Estimates, from a fitted model

# ML-estimated cell parameter c [Å]
P63/mmc FeSiN2: 9.03
I4/mmm Gd2RuN2: 10.33
P63/mmc AlCr2C0.88N0.12: 15.20
I4/mmm HoIr11Ti: 7.30
P63mc Cr3GeNa2O8: 10.97
I4/mmm Sr0.19Ca0.81Fe2As2: 12.56
P4/mmm (PH4)2PdCl4: 7.97
P-3m1 N3LaBi2: 10.87
P42/mbc Mn0.52Co0.48Sb2O4: 6.50
R-3c Fe0.75Cr1.25O3: 14.68
I4/mmm Ba0.01Cs1.5Sr1.99MnSe2O2: 19.63
R3c Sr3B7O13F: 9.05
P63/m TiTl2Mo3O9: 8.16